# Properties predicted by machine learning for materials that may not exist

Calculations on N2 O10 P2 Sr1 [Fdd2] with ML-r2SCAN+U and HSE06 yield a largest clamped film e31f of 0.202 C/m².